Machine-learning estimates, not calculations

According to ML-predicted r²SCAN+rVV10, the InPS4(100) [I-4]/CaZrO3(010) [Pnma] interface has a work of separation of 0.5 J/m^2.
At the ML-predicted r²SCAN+rVV10 level, Fd-3m YPt2(111) on P-31m Ta2N(0001) shows a work of separation of 5.3 J/m^2.
According to ML-predicted r²SCAN+rVV10, the Sr2Nb5O9(001) [P4/mmm]/FeNi3(111) [Pm-3m] interface has a work of separation of 2 J/m^2.
At the ML-predicted r²SCAN+rVV10 level, the Nb5N6(10-10) [P6_3/mcm]/ZrSi2(001) [Cmcm] interface shows a work of separation of 2.8 J/m^2.